Within ML-r2SCAN, Li2Ta12Zn3Ge3B4 (P-6m2) is found to have a bandgap calculated with spin–orbit coupling (SOC) of 0.00 eV.
triclinic Bi2B4O9 (P-1) was studied in ML-HSE06, where its bandgap calculated with spin–orbit coupling (SOC) equals 4.33 eV.